formula	functional	remark	hole barrier from the first layer into the second [eV]
junction between InAs0.8125Sb0.1875 and In0.125Al0.5Ga0.375Sb, (110) orientation, at the in-plane lattice constant of InP	ML-HSE06+SOC	this method failed a lab check	-0.29
junction between Si0.40625Ge0.5Sn0.09375 and Si, (110) orientation, at the in-plane lattice constant of In0.125Ga0.875As	ML-HSE06+SOC	this method failed a lab check	0.37
junction between In0.1875Ga0.8125As0.9375P0.0625 and In0.4375Al0.5625As, (001) orientation, at the in-plane lattice constant of InP	ML-HSE06+SOC	this method failed a lab check	0.40
junction between In0.3125Ga0.6875P and Ge, (001) orientation, at the in-plane lattice constant of Si	ML-HSE06+SOC	this method failed a lab check	-1.05
junction between AlAs and ZnS0.5Te0.5, (001) orientation, at the in-plane lattice constant of GaAs	ML-HSE06+SOC	this method failed a lab check	-0.09
junction between Al0.8125Ga0.1875As and AlAs0.25P0.75, (001) orientation, at the in-plane lattice constant of GaAs	ML-HSE06+SOC	this method failed a lab check	0.36
In0.6875Ga0.3125As0.8125Sb0.1875/Al0.4375Ga0.5625Sb on InSb(001)	ML-HSE06+SOC	this method failed a lab check	-0.02
junction between In0.1875Al0.8125As and In0.5Ga0.5As, (110) orientation, at the in-plane lattice constant of GaAs	ML-HSE06+SOC	this method failed a lab check	-0.57
junction between In0.0625Al0.4375Ga0.5N and Al0.6875Ga0.3125N, (0001) orientation, at the in-plane lattice constant of GaN	ML-HSE06+SOC	this method failed a lab check	0.16
junction between Zn0.5625Cd0.4375S and ZnS, (001) orientation, at the in-plane lattice constant of ZnS0.8125Te0.1875	ML-HSE06+SOC	this method failed a lab check	-0.06
junction between In0.25Ga0.75Sb and Al0.0625Ga0.9375P0.125Sb0.875, (110) orientation, at the in-plane lattice constant of InAs	ML-HSE06+SOC	this method failed a lab check	0.20
junction between CdS0.875Se0.125 and AlP0.625Sb0.375, (001) orientation, at the in-plane lattice constant of ZnSe	ML-HSE06+SOC	this method failed a lab check	-1.35